Estimates, from a fitted model

For each compound: ML-estimated refractive index; ML-estimated Debye temperature [kelvin]; ML-estimated mean atomic volume [Å³]; ML-estimated band gap [eV]; ML-estimated formation enthalpy [eV/atom]
LiNiF3: 1.50 522 10.00 5.41 -2.6
Mg5Al3F19: 1.37 602 11.05 12.05 -3.9
Cs2SnOsCl10: 1.79 132 29.9 1.80 -1.3
Ca0.1Ba0.9IF: 1.87 188 28.5 5.58 -3.2
K2SrS2O8: 1.56 357 14.08 7.74 -2.3
Al0.62Ga0.38As: 3.09 364 22.7 2.15 -0.53
As2CaSn (I-42d): 3.47 207 28.2 0.89 -0.60
Bi3PS7: 3.33 192 24.5 1.50 -0.32
CaGdPO: 2.77 364 19.66 1.95 -2.6
NiBr2O6: 1.83 288 13.97 3.88 -0.25
NaMgP3O9: 1.55 557 11.93 7.98 -2.6
InSb0.95P0.05: 4.00 208 33.6 0.18 -0.16
Mg2PdI8: 2.41 120 37.8 1.38 -0.70
HgS2: 2.95 187 22.1 1.86 -0.17
MgSn(BS3)2 (R-3): 2.47 345 18.77 2.36 -0.75
Rb7NbP4 (Pmn21): 2.52 158 35.3 1.53 -0.57
Mg3C4N6: 1.79 560 11.14 4.91 -0.54
Ti3In4O12: 2.31 497 11.30 3.51 -2.6
Ir2N2O: 3.40 371 10.49 1.06 -0.03
LaH5Se2O8 (P212121): 1.72 300 11.92 5.29 -1.5
Zn0.063Hf0.063Al0.874N0.95O0.05: 2.13 775 10.98 5.20 -1.7
I6FeF8: 2.11 152 23.0 1.80 -1.2
PbPdI4: 2.86 106 36.7 1.46 -0.44
Na5Sc3F14: 1.39 432 12.85 8.86 -3.7